Neural-network predictions for possibly hypothetical materials.

1. Ba₂NiN₂ in C2/m: ML-r2SCAN √⟨v_F²⟩ 1.9 ×10⁵ m/s